Machine-learning estimates, not calculations

Within ML-estimated r2SCAN+rVV10, R32 Ni3Se2(01-12) on I4/mmm Bi2O2Se(103) (remark: this method failed a lab check: work of separation) is found to have a W_sep of 0.5 J m⁻². a film of orthorhombic Ag3Sn(100) on hexagonal Zr(0001) was studied in ML-estimated r2SCAN+rVV10, where its W_sep equals 2.81 J m⁻². Within ML-estimated r2SCAN+rVV10, a film of cubic LuS(100) on cubic Nb(100) is found to have a W_sep of 2.19 J m⁻². Within ML-estimated r2SCAN+rVV10, a film of trigonal NiTe2(0001) on tetragonal AgAlSe2(101) (remark: this method failed a lab check: work of separation) is found to have a W_sep of 0.39 J m⁻². Within ML-estimated r2SCAN+rVV10, a film of TiSi2(001) [Fddd] on cubic NiMnSb(111) is found to have a W_sep of 3.01 J m⁻². Within ML-estimated r2SCAN+rVV10, Cu3Au(111) on La-terminated X1 oxyorthosilicate-type La2SiO5(010) (remark: this method failed a lab check: a work of adhesion's change between two substrates) is found to have a W_sep of 0.9 J m⁻². Within ML-estimated r2SCAN+rVV10, a film of cubic ZrRu(110) on tetragonal TaRu(110) is found to have a W_sep of 4.74 J m⁻². a film of cubic Pd3Sn(100) on cubic GaP(110) was studied in ML-estimated r2SCAN+rVV10 (remark: this method failed a lab check: work of separation), where its W_sep equals 2.49 J m⁻². Within ML-estimated r2SCAN+rVV10, P63/mmc Ru(10-10) on P6/mmm TaB2(10-11) is found to have a W_sep of 4.81 J m⁻². Fm-3m ThN(111) on Fddd TiGe2(001) was studied in ML-estimated r2SCAN+rVV10, where its W_sep equals 3.04 J m⁻². Within ML-estimated r2SCAN+rVV10, a film of tetragonal GdVO4(110) on cubic BeSe(100) is found to have a W_sep of 0.95 J m⁻². a film of rhombohedral RbYS2(10-14) on tetragonal Cu2HgSiTe4(110) was studied in ML-estimated r2SCAN+rVV10, where its W_sep equals 0.5 J m⁻². a film of tetragonal CaWO4(001) on trigonal SrMg2As2(0001) was studied in ML-estimated r2SCAN+rVV10, where its W_sep equals 0.75 J m⁻². Within ML-estimated r2SCAN+rVV10, a film of cubic Cu(111) on hexagonal LaGa2(0001) is found to have a W_sep of 2.94 J m⁻². Fd-3m ZrW2(100) on Cmcm ScSi(010) was studied in ML-estimated r2SCAN+rVV10, where its W_sep equals 3.78 J m⁻². Within ML-estimated r2SCAN+rVV10, a film of monoclinic MoO2(010) on cubic Be2C(111) (remark: this method failed a lab check: work of separation) is found to have a W_sep of 1.4 J m⁻².